Estimates, from a fitted model

# ML-estimated elastic constant C11 [GPa]; ML-estimated temperature of fusion [K]; ML-estimated polycrystalline bulk modulus [gigapascals]; ML-estimated room-temperature thermal conductivity [W/(m K)]; ML-estimated θ_D [K]
Fe0.92Cr0.08CoNi is 218, 1518, 174, 68, 416
Gd0.71Au1.29Ni7 is 234, 1641, 170, 31, 336
CrCoAs is 216, 1402, 145, 3.6, 362
LaB3 (Pm-3m) is 302, 2753, 142, 48, 605
Mo3Sb6.58Al0.42 is 180, 1411, 111, 3.3, 293
Mg0.91Cd0.09O2H2 is 145, 955, 42.1, 9, 544
Fe2.925Sr0.0243Ca0.0567Mg0.069Al1.9Si3O12 is 303, 1732, 178, 4.3, 714
NiNaI3 is 33.9, 799, 16.1, 0.9, 129
PbMg0.13Nb0.87O3 is 157, 1387, 95, 1.2, 318
Ru0.99Mg0.01SrO3 is 264, 1854, 182, 6.6, 410
Cs2SiCl4I2 (I4/mmm, #139) is 14.9, 641, 10.8, 0.41, 117
YNi2B2Pt0.4C0.6 (I4/mmm, #139) is 305, 1803, 189, 17, 444
BaKF3 is 77, 1324, 40.1, 2.4, 281
RbBr0.92Cl0.08 is 32.8, 929, 14.5, 1.9, 138
SnMgC3N5 is 75, 950, 47.5, 4.6, 333
Ti0.52Hf0.48 is 160, 1935, 103, 21, 264
LiBrO3 is 67, 567, 30.4, 1.4, 322
CoAl5Mn (P4/mmm, #123) is 230, 1372, 114, 20, 551
Yb2CdFe2O7 is 252, 1867, 163, 4.3, 411
ZrTe2O8 is 265, 1508, 128, 5.6, 489
In0.92Sr0.08 is 57, 550, 39.4, 18, 144
HoCo2P2C is 324, 1666, 170, 12, 446
BaNaF3 is 101, 1278, 55, 2.7, 352
SrSiFe3N5 is 232, 1713, 135, 7.3, 498